Estimated by a model fitted to DFT

- zinc-blende CdTe, F_Te with a neighbouring V_Te carrying total charge +3: ML-predicted r2SCAN migration barrier 1.12 eV